## Ba2Zr5N8 (space group No. 8)
ML-r²SCAN results
optical dielectric constant: 7.88

## B3NTe3 (space group Pnma), (100) surface
ML-r²SCAN results
ionization potential: 4.71 eV

## Rb14P3H4Br2Cl23 (space group No. 189)
ML-r²SCAN+rVV10 results
formation energy: -1.69 eV per atom

## Sr2BP2F (space group No. 62), (001) surface plane, from the bulk band edges
ML-HSE06 results
ionization potential: 4.43 eV

## YSbO3 (space group No. 62), (121) surface plane
an ML model of the study of adsorption in HSE06+D4 (starting from r²SCAN's structures) results
ΔE_ads(H2O) at the HSE06-D4 level: -0.95 eV

## Cu16GaB15Se32 (space group No. 82), (310) surface plane
ML-r²SCAN results
ionization potential: 5.12 eV

## NaW3O8 (space group No. 51)
ML-r²SCAN results
plasma frequency: 3.74 eV

## ZrN(100)/1L-PdSe2 junction
ML-r²SCAN+rVV10 results
energy per unit area to separate the interface into unrelaxed slabs: 3.03 J m⁻²

## Ru (space group No. 229), migration of the ruthenium vacancy, path: the easiest
ML-r²SCAN on a learned potential's paths results
activation barrier for hopping: 1.82 eV

## LuAl3O6 (space group No. 137), point defect V_O
ML-DD-RSH-CAM results
remark: further charges may be stable
charge-state transition level (0/+1) referenced to the VBM: 5.33 eV

## InAs/Al0.25Ga0.75As0.25P0.75 heterostructure, (001) orientation, at the in-plane lattice constant of GaAs
ML-HSE06+SOC results
remark: this method failed a lab check
valence band offset (InAs relative to Al0.25Ga0.75As0.25P0.75): 0.68 eV

## La3Mg10Ta6Ag2Ru9 (space group No. 164)
ML-PBEsol+SOC results
bulk resistivity at room temperature: 50 μΩ cm

## ZnHf6Au4 (space group No. 194), (10-12) surface plane
ML-r²SCAN results
WF: 3.89 eV

## SnSi2O5 (space group C2)
ML-r²SCAN+rVV10 results
m_h*: 1.98 m0

## amorphous Bi0.46Te0.42Ga0.12
ML-r²SCAN+rVV10 results
remark: a learned potential made the glass
mass density ρ_m: 6.67 g cm⁻³

## Ca2ZnSi2O7 (space group P-421m), (110) surface
ML-r²SCAN results
ionization potential: 5.86 eV

## In4Sb2Se9 (space group No. 165)
ML-r²SCAN+rVV10 results
estimated electronic band gap: 0.54 eV

## β-Ga1.25Al0.75O3/β-Al0.25In0.25Ga1.5O3 heterostructure, (010) orientation, at the in-plane lattice constant of β-Al1.25In0.5Ga0.25O3
an ML model of a dielectric-dependent hybrid+SOC results
remark: this method failed a lab check
conduction band offset (β-Al0.25In0.25Ga1.5O3 relative to β-Al0.75Ga1.25O3): -0.76 eV

## AuYSb (space group C2)
ML-HSE06 results
estimated electronic band gap: 0.11 eV

## SrTaMnCoSi3 (space group No. 166), (10-17) surface plane
ML-r²SCAN results
WF: 3.65 eV

## Al2SnS4 (space group No. 79)
ML-r²SCAN results
optical dielectric constant: 6.23

## La4GaGe6Ir6Pt4 (space group No. 1)
ML-r²SCAN results
G-modulus: 55 GPa

## film of V2C(010) on ThP(100)
ML-r²SCAN+rVV10 results
remark: this method failed a lab check
ideal work of separation: 2.91 J m⁻²

## InGeO3 (space group C2/c), (110) surface
ML-r²SCAN results
surface formation energy: 0.56 J m⁻²